Estimates for ideal, clean interfaces

Crystal, Theory, Remark, Work of separation [J/m²]
film of cubic AuZn(100) on hexagonal K₃Sb(101̄0), ML-predicted r2SCAN+rVV10, this method failed a lab check: work of separation, 0.87
film of tetragonal CoPt(001) on tetragonal TiAl(101), ML-predicted r2SCAN+rVV10, -, 4.88
Ba(110) on Ni2Si(101) (Co2Si structure), ML-predicted r2SCAN+rVV10, "this method has passed no lab check, and failed one on pairs that react", 2.19
film of γ-Ni(100) on cubic ScPtSb(110), ML-predicted r2SCAN+rVV10, this method failed a lab check: work of separation, 3.03
film of hexagonal YSi₂(101̄1) on monoclinic BiVO₄(010), ML-predicted r2SCAN+rVV10, this method failed a lab check: work of separation, 1.24
film of cubic TaC(100) on wurtzite CuI(112̄0), ML-predicted r2SCAN+rVV10, this method failed a lab check: work of separation, 0.93
film of cubic Xe(100) on orthorhombic AlGaN₂(010) [wurtzite (10-10)], ML-predicted r2SCAN+rVV10, -, 0.24
film of tetragonal Ta₂Si(101) on SnSe(100) [Pnma], ML-predicted r2SCAN+rVV10, this method failed a lab check: work of separation, 1.8
film of NaCl-type InTe(100) on orthorhombic TcP₃(100), ML-predicted r2SCAN+rVV10, this method failed a lab check: work of separation, 0.91
film of cubic LaPb₃(100) on hexagonal Ti(101̄0), ML-predicted r2SCAN+rVV10, -, 2.53
film of orthorhombic CuTe(001) on trigonal CaZn₂P₂(101̄1), ML-predicted r2SCAN+rVV10, this method failed a lab check: work of separation, 0.32
film of orthorhombic Mo₂C(111) on tetragonal TiH₂(112), ML-predicted r2SCAN+rVV10, -, 3.13
film of cubic ThN(111) on α-BaCu₂Se₂(100), ML-predicted r2SCAN+rVV10, this method failed a lab check: work of separation, 2.43
P-3m1 Ta2C(10-10) on Fm-3m Cu(100), ML-predicted r2SCAN+rVV10, -, 4.3
film of cubic NdB₆(111) on rhombohedral ZnTiO₃(0001), ML-predicted r2SCAN+rVV10, this method failed a lab check: work of separation, 1.22
film of face-centered cubic Au(100) on cubic Sc₃InN(110), ML-predicted r2SCAN+rVV10, -, 3.01
film of hexagonal CuScO₂(112̄0) on tetragonal PbTiO₃(100), ML-predicted r2SCAN+rVV10, -, 1.74
film of trigonal Ac₂O₃(0001) on cotunnite-type BaH₂(001), ML-predicted r2SCAN+rVV10, -, 0.84
film of cubic Fe(110) on hexagonal CdSe(0001)A, ML-predicted r2SCAN+rVV10, this method failed a lab check: work of separation, 1.64
P21/m TaSe3(10-1) on I41/amd YVO4(100), ML-predicted r2SCAN+rVV10, this method failed a lab check: work of separation, 0.27
Pnma IrSi(011) on Pnma HfSi(001), ML-predicted r2SCAN+rVV10, -, 2.81
film of face-centered cubic Au(111) on cubic RbCl(100), ML-predicted r2SCAN+rVV10, this method failed a lab check: work of separation, 0.4
P63/mmc V2AlC(0001) on P63/mcm Hf5Si3(10-10), ML-predicted r2SCAN+rVV10, -, 4.83
I-42d CuInSe2(110) on Fd-3m MgAl2O4(110), ML-predicted r2SCAN+rVV10, -, 0.92